{"compound": "Td-MoTe₂/monolayer WSe₂ junction", "method": "ML-r2SCAN+rVV10", "unrelaxed work of adhesion [J m⁻²]": 0.27}
{"compound": "Ce (001) coating on YF₃ (010) (β-YF3 structure)", "method": "ML-r2SCAN+rVV10", "remark": "this method failed a lab check", "reversible work per unit area to separate the interface into two free surfaces [J m⁻²]": 0.65}
{"compound": "LiSbF₆", "space_group": "#148", "system": "substitutional sulfur impurity at the fluorine site (S_F)", "method": "ML-DFT-HSE06", "remark": "further charges may be stable", "(0/-1) CTL above the VBM [eV]": 6.02}
{"compound": "Ru(0001) on C-ended Ti3AlC(001) (antiperovskite structure)", "method": "ML-r2SCAN+rVV10", "remark": "this method failed a lab check", "reversible work per unit area to separate the interface into two free surfaces [J m⁻²]": 4.59}
{"compound": "N (101̄4)", "space_group": "#166", "method": "ML-DFT-r2SCAN", "surface energy [J m⁻²]": 0.03}
{"compound": "CuIn₂O₄", "space_group": "#12", "method": "ML-DFT-r2SCAN", "ε(0)": 11.6}
{"compound": "SnFeGa₈Sr₉Rb₃", "space_group": "#164", "method": "ML-DFT-r2SCAN", "bulk resistivity at room temperature [μΩ·cm]": 115}
{"compound": "In₂PdBaSi", "space_group": "#107", "method": "ML-DFT-r2SCAN", "shear modulus [GPa]": 31.8}
{"compound": "NiCa₁₄HgO₁₆", "space_group": "#7", "method": "ML-DFT-HSE06", "optical dielectric constant": 3.59}
{"compound": "Fr3UCo3F16", "space_group": "P21", "method": "ML-r2SCAN+U+rVV10", "hole effective mass mp* [m0]": 31.5}
{"compound": "TaRhPdCu", "space_group": "I-4m2", "method": "ML-DFT-r2SCAN", "predicted bandgap energy [eV]": 0.00}
{"compound": "SrInF₃", "space_group": "#4", "method": "ML-r2SCAN+rVV10", "hole effective mass mp* [m0]": 1.59}
{"compound": "monolayer ZrS3 on Pt(110)", "method": "ML-r2SCAN+rVV10 with HSE06 band edges", "remark": "this method failed a lab check", "Schottky barrier Φn [eV]": 0.35}
{"compound": "cubic MgAg (110)/cubic NaBr (100) interface", "method": "ML-r2SCAN+rVV10 with HSE06 band edges", "remark": "this method failed a lab check", "Schottky barrier Φn [eV]": 1.68}
{"compound": "ordered Hf₀.₂Zr₀.₈", "space_group": "#74", "method": "ML-DFT-r2SCAN", "predicted bandgap energy [eV]": 0.00}
{"compound": "SnIn₂Ti₅", "space_group": "#139", "method": "ML-DFT-r2SCAN", "shear modulus [GPa]": 63}
{"compound": "P₁₅H₁₃BrN₂O", "space_group": "#4", "method": "ML-r2SCAN+rVV10", "hole effective mass mp* [m0]": 6.3}
{"compound": "CsKMgGe", "space_group": "Cmcm", "system": "interstitial Cs", "method": "ML-r2SCAN with HSE06 band edges", "remark": "further charges may be stable", "(+1/0) CTL above the VBM [eV]": 0.65}
{"compound": "Sc₃PS₃", "space_group": "#161", "method": "ML-DFT-r2SCAN", "bulk modulus [GPa]": 86}
{"compound": "TeTi₈O₁₈", "space_group": "#12", "method": "ML-DFT-r2SCAN", "E_f [eV per atom]": -3.03}
{"compound": "amorphous Lu₂Zr₂O₇ in contact with monolayer WSe₂", "method": "ML-r2SCAN with hybrid band edges", "remark": "a learned potential made the glass; this method failed a lab check", "conduction band offset (Lu₂Zr₂O₇ relative to WSe₂) [eV]": 1.97}
{"compound": "Bi₂Y (210)", "space_group": "#227", "method": "ML-DFT-r2SCAN", "surface energy [J m⁻²]": 0.47}
{"compound": "CaBa₄Se₄Cl₆", "space_group": "#15", "system": "barium vacancy (V_Ba)", "method": "ML-r2SCAN+rVV10 with HSE06 band edges", "remark": "further charges may be stable", "(0/-1) CTL above the VBM [eV]": 0.78}
{"compound": "glassy Te₀.₅S₀.₂₂Sb₀.₁₄Al₀.₁₄", "method": "ML-r2SCAN+D3", "remark": "a learned potential made the glass", "predicted electronic gap not counting tail states [eV]": 1.14}